Q: What does ML-DD-RSH-CAM give for promethium incorporated on the copper sublattice (PmCu) in BaCuSF (No. 129) (remark: further charges may be stable; 4f levels left out)?
A: The trap level Et − Ev (0/-1) is 3.13 eV.

Q: What does ML-HSE06 give for magnesium incorporated on the yttrium sublattice (MgY) in Y₃GaS₆ (No. 36) (remark: further charges may be stable)?
A: The trap level Et − Ev (0/-1) is 0.55 eV.

Task: estimate the ML-HSE06 with spin–orbit coupling result for the AlGaSb (Al content 50%)/AlGaSb (Al content 81.25%) heterojunction (substrate: In₀.₁₂₅Al₀.₈₇₅Sb(001)) (remark: this method failed a lab check).
Answer: valence band discontinuity ΔEv (positive if higher in the first layer) 0.16 eV

Q: What does ML-r2SCAN+rVV10 with HSE06 band edges give for I41/amd Sn(100) on R-3m CaCN2(01-12) (remark: this method failed a lab check)?
A: The Schottky barrier to the conduction band is 2.79 eV.